Machine-learning estimates, not calculations

- hexagonal MoN (11-20)/spinel Co3O4 (111) junction: ML-predicted r²SCAN+rVV10 (remark: this method failed a lab check: work of separation) work of separation 3.5 J/m²
- cubic ThN (111)/fcc Rh (111) junction: ML-predicted r²SCAN+rVV10 work of separation 5.3 J/m²
- P63/mmc Ti(10-10) on Fm-3m HgPo(110): ML-predicted r²SCAN+rVV10 work of separation 2.9 J/m²
- cubic BaNbO3 (100)/PbFCl-type LaSF (101) junction: ML-predicted r²SCAN+rVV10 (remark: this method failed a lab check: work of separation) work of separation 1.37 J/m²
- fcc Au (110)/tetragonal CoPt (101) junction: ML-predicted r²SCAN+rVV10 work of separation 2.61 J/m²
- Cd(0001) on ZnF2(100) (rutile structure): ML-predicted r²SCAN+rVV10 (remark: this method has passed no lab check, and failed one on pairs that react) work of separation 0.41 J/m²
- P42/mnm CoGa3(100) on P42/mnm MgF2(110): ML-predicted r²SCAN+rVV10 (remark: this method failed a lab check: work of separation) work of separation 0.58 J/m²
- orthorhombic LaYO3 (100)/cubic ScF3 (100) junction: ML-predicted r²SCAN+rVV10 work of separation 1.64 J/m²